# Output of a DFT surrogate for real and hypothetical materials

| Crystal | Symmetry | Case | Functional | Remark | Result |
|---|---|---|---|---|---|
| film of MnB on InAs(110) | - | - | ML-r²SCAN | - | specific interface energy γi 2.4 J/m2 |
| interface of PbGe0.25Hf0.75O3 with KTaO3 grown on K0.5Na0.5NbO3(001) | - | - | an ML model of a dielectric-dependent hybrid+SOC | this method failed a lab check | valence band offset ΔEv (positive if lower in KTaO3) 1.0 eV |
| AuPt8Ac3 | R3m, no. 160 | - | ML-r²SCAN | - | ħω_p 3.3 eV |
| Mg5SrBa5Sb7As | I-4, no. 82 | - | ML-r2SCAN and r2SCAN+rVV10 | - | εs 16 |
| amorphous SiO2/HfO2 interface with 3.6×10¹⁴ cations per cm² (50% V, 50% U) added as an oxide layer | - | - | ML-r²SCAN | a learned potential made the glass; this method failed a lab check; the HfO2 is largely crystalline | Vt shift -0.25 V |
| 1L-Bi2Se3 contacted by Zn(10-10) | - | - | ML-r2SCAN+rVV10 with HSE06 band edges | this method failed a lab check | φBn -0.8 eV |
| interface of CdS with Al0.625In0.375P grown on In0.1875Al0.8125P(001) | - | - | ML-HSE06+SOC | this method failed a lab check | valence band offset ΔEv (positive if lower in In0.375Al0.625P) -0.6 eV |
| amorphous Mg39In33B28 oxide | - | - | ML-r2SCAN+rVV10 | a learned potential made the glass | mass density ρm 4.4 g/cc |
| Ni6Ba2P | C2/m, no. 12 | - | ML-r²SCAN | - | compression modulus 80 GPa |
| Al2ZnSiN4 | I-42m, no. 121 | - | ML-QSGW | - | estimated energy band gap 6.0 eV |
| LaPt6Pd | P4/mmm, no. 123 | - | ML-r²SCAN | - | estimated energy band gap 0.0 eV |
| CrIrO5As | P-1, no. 2 | - | ML-HSE06 | - | ε_inf 5.2 |
| monolayer arsenene on TaSe2 | - | - | ML-r2SCAN+rVV10 | - | Wad (unrelaxed) 0.3 J/m2 |
| MgCa2Na4Si2N6(001) slab | C2/m, no. 12 | - | ML-r²SCAN | - | ionisation energy 1.8 eV |
| In(101)/B-terminated AlB2(10−14) interface | - | - | ML-r2SCAN+rVV10 | this method failed a lab check | work of separation 1.4 J/m2 |
| C6H4Cl2N2NiO | C2/m | - | ML-r2SCAN+rVV10 | - | electron band mass 4 m₀ |
| GaSn2O3(BO3) | P-1 | (10-1) surface, from the bulk band edges | ML-r2SCAN+rVV10 | - | ionisation energy 6.0 eV |
| Re3Pb deposited on a-ZrO2, interfacial oxygen 2 nm⁻² | - | - | ML-r²SCAN | a learned potential made the glass; this method failed a lab check | WF_eff 4.6 eV |
| C34H18O20Gd5 | P-1, no. 2 | neutral V_H, H-rich | ML-r2SCAN+rVV10 | - | formation enthalpy 1.8 eV |
| fcc Al(100) grown on stannite Cu2CdSnTe4(101) | - | - | ML-r2SCAN+rVV10 | this method failed a lab check | work of separation 1.0 J/m2 |
| RbSi3BO8 | C2, no. 5 | - | ML-r²SCAN | without LO-TO splitting | maximum zone-center phonon frequency (no LO-TO splitting) 1214 cm^-1 |
| Ir (iridium) | Fm-3m, no. 225 | dilute limit of Ba doping | ML-r²SCAN | - | ΔH_sol (elemental solute reference) 5.5 eV |
| Sc2Rh5GaB2 | P4/mbm | - | ML-r²SCAN | - | electrical resistivity at 300 K 27 μΩ cm |
| Al14Sr8K | I4/mmm, no. 139 | - | ML-r2SCAN+rVV10 | - | E_f -0.3 eV atom⁻¹ |